Estimates for ideal, clean interfaces

Task: estimate the estimated r2SCAN+rVV10 result for hexagonal Ru(0001) covered by hexagonal C(0001).
Answer: work per unit area to separate the interface into two free surfaces 0.57 J/m²

Task: estimate the estimated r2SCAN+rVV10 result for hexagonal TaB2(10-11) covered by rhombohedral Ti2O3(0001).
Answer: work per unit area to separate the interface into two free surfaces 2.06 J/m²

Q: What does estimated r2SCAN+rVV10 give for Fm-3m Al(110) on P21/m TaS3(10-1)?
A: The work per unit area to separate the interface into two free surfaces is 0.62 J/m².

Q: What does estimated r2SCAN+rVV10 give for cubic CaO(100) covered by cubic TiN(100) (remark: this method failed a lab check: work of separation)?
A: The work per unit area to separate the interface into two free surfaces is 0.69 J/m².

Q: What does estimated r2SCAN+rVV10 give for cubic CdSe(110) covered by cubic NiMnSb(110) (remark: this method failed a lab check: work of separation)?
A: The work per unit area to separate the interface into two free surfaces is 1.35 J/m².

Task: estimate the estimated r2SCAN+rVV10 result for Pm-3m TiRe(110) on Pmn21 Te2SO7(010) (remark: this method failed a lab check: work of separation).
Answer: work per unit area to separate the interface into two free surfaces 0.92 J/m²

Q: What does estimated r2SCAN+rVV10 give for bcc V(110) covered by monoclinic MoO2(100)?
A: The work per unit area to separate the interface into two free surfaces is 4.05 J/m².

Task: estimate the estimated r2SCAN+rVV10 result for α-GaGeTe(0001) covered by hexagonal WB2(0001) (remark: this method failed a lab check: work of separation).
Answer: work per unit area to separate the interface into two free surfaces 1.37 J/m²

Task: estimate the estimated r2SCAN+rVV10 result for monoclinic As2S3(010) covered by tetragonal Sn(100) (remark: this method failed a lab check: work of separation).
Answer: work per unit area to separate the interface into two free surfaces 0.33 J/m²

Task: estimate the estimated r2SCAN+rVV10 result for orthorhombic CaH2(001) covered by orthorhombic MoO3(100).
Answer: work per unit area to separate the interface into two free surfaces 0.77 J/m²

Q: What does estimated r2SCAN+rVV10 give for cubic SrZrO3(100) covered by rock-salt ThP(100) (remark: this method failed a lab check: work of separation)?
A: The work per unit area to separate the interface into two free surfaces is 2.03 J/m².

Q: What does estimated r2SCAN+rVV10 give for hexagonal Hf2S(0001) covered by anti-ThCr2Si2-type Gd2BiO2(101)?
A: The work per unit area to separate the interface into two free surfaces is 2.92 J/m².

Q: What does estimated r2SCAN+rVV10 give for bcc Cr(100) covered by orthorhombic VB(001)?
A: The work per unit area to separate the interface into two free surfaces is 4.88 J/m².

Task: estimate the estimated r2SCAN+rVV10 result for a film of Pt(111) on diamond-type C(001) (remark: this method failed its lab check).
Answer: reversible work per unit area to separate the interface into two free surfaces 4.13 J/m²

Q: What does estimated r2SCAN+rVV10 give for TiN(001) on TiSi2(001) (C54 structure) (remark: this method has passed no lab check, and failed one on pairs that react)?
A: The reversible work per unit area to separate the interface into two free surfaces is 1.94 J/m².

Q: What does estimated r2SCAN+rVV10 give for trigonal PtS2(0001) covered by rhombohedral In6WO12(0001)?
A: The work per unit area to separate the interface into two free surfaces is 0.36 J/m².

Q: What does estimated r2SCAN+rVV10 give for a film of Ag(111) on Si-terminated Ti3SiC2(0001) (remark: this method has passed no lab check, and failed one on pairs that react)?
A: The reversible work per unit area to separate the interface into two free surfaces is 2.19 J/m².

Task: estimate the estimated r2SCAN+rVV10 result for orthorhombic SrSnO3(010) covered by trigonal AgScSe2(10-10).
Answer: work per unit area to separate the interface into two free surfaces 1.35 J/m²

Task: estimate the estimated r2SCAN+rVV10 result for Pca21 PtGeSe(010) on Pm-3m BaZrO3(100).
Answer: work per unit area to separate the interface into two free surfaces 0.67 J/m²

Task: estimate the estimated r2SCAN+rVV10 result for Pm-3m LuMg(100) on Cmc21 BaZnF4(110) (remark: this method failed a lab check: work of separation).
Answer: work per unit area to separate the interface into two free surfaces 2.7 J/m²

Q: What does estimated r2SCAN+rVV10 give for cubic InP(110) covered by C15 MgCu2(111) (remark: this method failed a lab check: work of separation)?
A: The work per unit area to separate the interface into two free surfaces is 1.76 J/m².

Task: estimate the estimated r2SCAN+rVV10 result for zinc-blende ZnTe(100) covered by MAX-phase Ti2AlN(0001) (remark: this method failed a lab check: work of separation).
Answer: work per unit area to separate the interface into two free surfaces 2.37 J/m²

Task: estimate the estimated r2SCAN+rVV10 result for Cr(110) on Ta-ended TaB2(0001) (aluminium diboride structure) (remark: this method has passed no lab check, and failed one on pairs that react).
Answer: reversible work per unit area to separate the interface into two free surfaces 5.01 J/m²

Task: estimate the estimated r2SCAN+rVV10 result for rhombohedral MgAl2Se4(0001) covered by fergusonite PrNbO4(22-1).
Answer: work per unit area to separate the interface into two free surfaces 0.42 J/m²

Q: What does estimated r2SCAN+rVV10 give for C2/m Sr2Ru3O10(100) on P63/mmc MoS2(0001) (remark: this method failed a lab check: work of separation)?
A: The work per unit area to separate the interface into two free surfaces is 0.39 J/m².

Q: What does estimated r2SCAN+rVV10 give for Pnma Co2Si(101) on P4/mmm FePd(101)?
A: The work per unit area to separate the interface into two free surfaces is 4.02 J/m².

Task: estimate the estimated r2SCAN+rVV10 result for cubic LaH2(111) covered by hexagonal Ti3Se4(10-10).
Answer: work per unit area to separate the interface into two free surfaces 1.45 J/m²

Task: estimate the estimated r2SCAN+rVV10 result for hexagonal NbN(10-12) covered by rhombohedral PtTe(0001).
Answer: work per unit area to separate the interface into two free surfaces 2.12 J/m²

Task: estimate the estimated r2SCAN+rVV10 result for cubic Cu3TaS4(100) covered by cubic YP(100) (remark: this method failed a lab check: work of separation).
Answer: work per unit area to separate the interface into two free surfaces 1.14 J/m²

Q: What does estimated r2SCAN+rVV10 give for cubic FeRh(111) covered by hexagonal Ru(0001)?
A: The work per unit area to separate the interface into two free surfaces is 4.33 J/m².

Q: What does estimated r2SCAN+rVV10 give for P63/mmc Dy(0001) on P-3m1 CaZn2P2(0001) (remark: this method failed a lab check: work of separation)?
A: The work per unit area to separate the interface into two free surfaces is 2.16 J/m².

Q: What does estimated r2SCAN+rVV10 give for cubic LaN(100) covered by monoclinic BiO2(100)?
A: The work per unit area to separate the interface into two free surfaces is 1.32 J/m².